README: all listed values are machine-learned estimates of what the stated method would give and should not be cited as calculations or measurements. Some random noise has been added.

Q: What is the ML-HSE06 binding energy (cost of moving the two defects far apart, all species neutral) for MoS2 (P63/mmc) with substitutional C on the S site sitting right next to one Cu atom in an interstitial position? A: about 1.7 eV.
The ML-HSE06 data give the pairwise binding energy for the first-neighbour pair formed by Sb at a site normally held by N and an extra Cu atom between lattice sites in BN (F-43m) (remark: all defects neutral) as 0.50 eV.
Here the binding energy (energy released when two neutral defects form a neutral pair) for Ti on the Zn sublattice adjacent to substitutional Ru on the Zn site in zinc-blende ZnTe is given by ML-HSE06 as 0.9 eV.
For TiO2 (P42/mnm) containing a single Ni interstitial and a single B interstitial as nearest neighbours, the pairing energy (isolated neutral defects minus neutral pair, positive if bound) expected from ML-HSE06 is -0.8 eV.
The predicted association energy (energy released on pairing, with all species neutral) for a pair of adjacent defects in monolayer WSe2 comprising substitutional S on the Se site and an extra Zn atom on the monolayer, using ML-HSE06, is 0.8 eV.
Q: What is the ML-HSE06 pair stabilization energy (energy saved by combining two neutral defects into a neutral complex) for the first-neighbour pair formed by the Zr_Al substitutional defect and the Au_Al substitutional defect in α-Al2O3? A: 5.7 eV.
The ML-HSE06 pair binding energy (energy of the isolated neutral defects minus that of the neutral pair) for a defect pair in monolayer MoS2 with substitutional P on the Mo site next to an adsorbed O atom is about 1.4 eV.
In this work, the pair dissociation energy (energy needed to split the neutral pair into isolated neutral defects) for a complex of Cd on the Al sublattice and Sb on the N sublattice at nearest-neighbour separation in wurtzite AlN at the ML-HSE06 level is about 1.58 eV.
Question: For a pair of adjacent defects in tetragonal SrTiO3 comprising H on the O sublattice and Mn substituting for Sr (remark: all defects neutral), what is the pair binding energy in ML-HSE06? Answer: 1.78 eV.
System: the first-neighbour pair formed by P substituting for O and Na occupying one Hf site in HfSiO4 (I41/amd) (remark: all defects neutral); functional: ML-HSE06; binding energy: 5.32 eV.
In ML-HSE06, the pair binding energy (neutral charge states, negative if unbound) associated with a pair of adjacent defects in AlN (P63mc) comprising the Mg-on-Al substitution and a single C interstitial is about 2.1 eV.
Entry for a complex of interstitial Pd and one vanadium atom in place of a host In atom at nearest-neighbour separation in InP: ML-HSE06 pairing energy (isolated neutral defects minus neutral pair, positive if bound) = 0.9 eV.
Within the ML-HSE06 approximation, the complex binding energy (sum of the two neutral formation energies minus that of the neutral pair) for one Ni atom in an interstitial position directly beside the Si monovacancy in orthorhombic Si2N2O takes the value about 9.1 eV.
The defect-defect binding energy that ML-HSE06 assigns to an interstitial Ru atom in the first coordination shell of Ni substituting for Zr in zircon, ZrSiO4 (remark: all defects neutral) is 6.62 eV.
This section concerns one Te atom in place of a host O atom adjacent to the Ta interstitial in La2O3 (P-3m1), whose pairing energy (isolated neutral defects minus neutral pair, positive if bound) in ML-HSE06 is 0.11 eV.
For the neutral binding energy (referenced to the two isolated neutral defects, positive if pairing is favoured) of the 1NN complex of one Sc atom in place of a host Zr atom with one Ag atom in place of a host Zr atom in zircon, ZrSiO4, ML-HSE06 yields 0.47 eV.
